Mn<sub>4</sub>MoRh<sub>5</sub> in P4/mmm; ML-DFT (r2SCAN); reflectance at 650 nm 61.9 %
BaPdZn2 in Cmcm; ML-DFT (r2SCAN); reflectance at 650 nm 64.1 %